Properties predicted by machine learning for possibly hypothetical materials (not simulated directly)

formula; method; interfacial energy [J m⁻²]
Ge (111) contacted by ScIn3; ML-DFT (r2SCAN); 0.4